Surrogate-model predictions

* SiC (P63mc), K hopping via vacancies, 4H, on C's site, paired with a vacancy of C, charge -1: estimated r2SCAN migration barrier 4.62 eV
* wurtzite GaN, first-neighbour pair formed by Mn at a site normally held by Ga and Mn substituting for Ga: ML-predicted HSE06 (remark: shallow levels aren't counted) +1/0 charge-state transition energy above the VBM 0.85 eV